Estimated by a model fitted to DFT

Calculations on F-43m NiMnSb(111) on P63/m Nb3Se4(10-10) with ML-predicted r²SCAN+rVV10 yield a work of separation (WoS) of 1.8 J m-2.
With ML-predicted r²SCAN+rVV10, we obtain for RbBr(100) [Fm-3m] grown on NaCl(100) [Fm-3m] a work of separation (WoS) of 0.2 J m-2.
With ML-predicted r²SCAN+rVV10, we obtain for Sn(100) on SrVO3(110) (cubic perovskite structure) (remark: this method has passed no lab check, and failed one on pairs that react) an interfacial cleavage energy of 0.6 J m-2.
Calculations on Zr9S2(001) [I41/amd] grown on Pb(100) [Fm-3m] with ML-predicted r²SCAN+rVV10 yield a work of separation (WoS) of 2.5 J m-2.
With ML-predicted r²SCAN+rVV10, we obtain for Co2AlSi2(01-11) [P-3m1] grown on Fe(100) [Im-3m] a work of separation (WoS) of 3.8 J m-2.
Calculations on ZrC(100) [Fm-3m] grown on ZnWO4(010) [P2/c] with ML-predicted r²SCAN+rVV10 (remark: this method failed a lab check: work of separation) yield a work of separation (WoS) of 1.6 J m-2.
Calculations on Fm-3m Al(111) on P3121 BaZnO2(0001) with ML-predicted r²SCAN+rVV10 (remark: this method failed a lab check: work of separation) yield a work of separation (WoS) of 1.3 J m-2.
With ML-predicted r²SCAN+rVV10, we obtain for Fe4N(111) [Pm-3m] grown on Sr2Ge(100) [Pnma] (remark: this method failed a lab check: work of separation) a work of separation (WoS) of 1.3 J m-2.